Calculated results with some random noise added

ferroelectric orthorhombic HfO2, F(O)-Zr(Hf) complex by approximate DFT-HSE06 (remark: some electrons of F_O–Zr_Hf(-3) may be the host's own) → (0/-3) CTL above the VBM 5.12 eV